Machine-learning estimates, not calculations

estimated r2SCAN+rVV10 gives Fm$\bar{3}$m Rh$_2$P(110) deposited on I4/m Ti$_5$Se$_4$(100) a work of separation of 1.42 J/m². estimated r2SCAN+rVV10 gives P$\bar{3}$m1 Ag$_2$F(01$\bar{1}$1) deposited on Fm$\bar{3}$m NbN(100) a work of separation of 2.1 J/m². estimated r2SCAN+rVV10 gives P$\bar{3}$m1 SrMg$_2$As$_2$(0001) deposited on Fm$\bar{3}$m CeO$_2$(110) a work of separation of 1.74 J/m². estimated r2SCAN+rVV10 gives Fm$\bar{3}$m TiC(100) deposited on R$\bar{3}$m CsICl$_2$(10$\bar{1}$1) (remark: this method failed a lab check: work of separation) a work of separation of 0.72 J/m². estimated r2SCAN+rVV10 predicts that Pm-3m TiRu(100) on P4/mmm FeNi(001) has a work of separation of 3.99 J/m². estimated r2SCAN+rVV10 predicts that Pm$\bar{3}$m TiIr$_3$(110) deposited on Fd$\bar{3}$m YPt$_2$(110) has a work of separation of 4.68 J/m². estimated r2SCAN+rVV10 gives P6/mmm NdGa$_2$(0001) deposited on Pmn2$_1$ Cu$_2$HgSiS$_4$(010) (remark: this method failed a lab check: work of separation) a work of separation of 2.08 J/m². estimated r2SCAN+rVV10 gives Pb(001) on Co-ended CoSi(111) (FeSi structure) (remark: this method has passed no lab check, and failed one on pairs that react) a work of separation of 1.56 J/m². estimated r2SCAN+rVV10 predicts that Fm$\bar{3}$m BaF$_2$(110) deposited on R$\bar{3}$c LaAlO$_3$(11$\bar{2}$0) has a work of separation of 0.92 J/m². estimated r2SCAN+rVV10 predicts that Fm$\bar{3}$m Cu(110) deposited on P6$_3$/mmc AgCoO$_2$(0001) (remark: this method failed a lab check: work of separation) has a work of separation of 2.72 J/m². estimated r2SCAN+rVV10 predicts that P$\bar{3}$m1 PtTe$_2$(0001) deposited on Fm$\bar{3}$m PbS(111) (remark: this method failed a lab check: work of separation) has a work of separation of 0.38 J/m². estimated r2SCAN+rVV10 predicts that I$\bar{4}$ ZnIn$_2$Se$_4$(100) deposited on P4mm BaTiO$_3$(100) has a work of separation of 0.32 J/m².